ML-r²SCAN+rVV10 predicts that the (10-2) O4PbRb4 surface [P21/c, no. 14] (from the bulk band edges) has an ionization potential of 3.54 eV. ML-r²SCAN+rVV10 predicts that amorphous silicon magnesium oxynitride (Si0.85Mg0.15O0.586N0.843) (remark: a learned potential made the glass) has a formation energy of -1.78 eV/atom. ML-DFT (r2SCAN) gives Fe3Ir2Pt [P4/mmm, no. 123] a plasma frequency of 3.96 eV. ML-r²SCAN+rVV10 gives Fe(110) bonded to MgWO4(010) (remark: this method failed a lab check) a work of separation of 1.08 J/m². ML-hybrid DFT (HSE06) predicts that Cr3F13GePu [Cmc21, no. 36] has a predicted band gap of 2.99 eV. ML-DFT (r2SCAN) gives the (105) P2TaTb surface [Imm2, no. 44] a surface energy of 1.55 J/m². ML-DFT (r2SCAN) predicts that amorphous silicon scandium oxynitride (Si0.77Sc0.23O1.418N0.311) (remark: a learned potential made the glass) has a predicted gap with tail states of 3.44 eV. ML-DFT (r2SCAN) predicts that a neutral vacancy on the Zn sublattice in MgSe3Zn2 [F-43m, no. 216] (Zn-rich) has a formation energy of 4.20 eV. ML-r²SCAN with hybrid band edges predicts that the amorphous Ga0.6Sr0.4O1.3/GaN insulator-semiconductor interface (remark: a learned potential made the glass; this method failed a lab check) has an electron barrier of 1.01 eV. ML-DFT (r2SCAN) gives the (110) O5TeTlV surface [Pna21, no. 33] (from the bulk band edges) an ionization potential of 6.54 eV. ML-r²SCAN+D3 gives a-S0.55As0.45 (remark: a learned potential made the glass) a formation energy of -0.05 eV/atom. ML-r²SCAN with HSE06 band edges gives a Ga self-interstitial in ZnGa2O4 (zinc gallate) [Fd-3m, no. 227] (in the growth that favours it most) (remark: further charges may be stable) a formation energy with Fermi level in mid gap of 1.45 eV. ML-r²SCAN+rVV10 gives Cl8LiSc3 [Pbcm, no. 57] a predicted band gap of 0.13 eV. ML-r²SCAN+rVV10 predicts that amorphous niobium magnesium oxynitride (Nb0.79Mg0.21O1.756N0.286) (remark: a learned potential made the glass) has a density of 4.57 g/cm³. ML-r²SCAN+rVV10 with HSE06 band edges gives Al(110)/ML PtS2 (remark: this method failed a lab check) an electron barrier of 0.97 eV. an ML model of the study of adsorption in HSE06 (starting from r²SCAN's structures) gives the (100) O6OsSr2Y surface [C2/m, no. 12] an adsorption energy of O by HSE06 of 0.93 eV.